formula	symmetry	case	functional	remark	result
ordered AlAs0.5P0.5	R3m	P on the Al site (P_Al)	ML-r2SCAN with HSE06 band edges	further charges may be stable	transition level above valence band (+1/0) 1.40 eV
BeHgSe2(110)	I-42d	from the bulk band edges	ML-DFT-r2SCAN	-	ionization energy 5.78 eV
TaTe4	P4/mcc	-	ML-DFT-HSE06	-	predicted band gap 0.00 eV
interface of ZnCdSe (Zn fraction 0.25) with GaPSb (Sb fraction 0.6875) (substrate: InP(001))	-	-	ML-HSE06+SOC	this method failed a lab check	hole barrier from the first layer into the second -1.24 eV
MoCoTeO6	P2_1	-	ML-r2SCAN+U and HSE06	-	electronic permittivity 4.53
Ga4GeO8(20-1)	C2/m	-	ML-DFT-PBEsol	-	ionization energy 8.16 eV
Fe(110)/Li-terminated γ-LiAlO2-type LiAlO2(101)	-	-	ML-r2SCAN+rVV10 with HSE06 band edges	-	electron barrier 2.19 eV
Pt(100)/antimonene monolayer junction	-	-	ML-r2SCAN+rVV10 with HSE06 band edges	this method failed a lab check	electron barrier 0.99 eV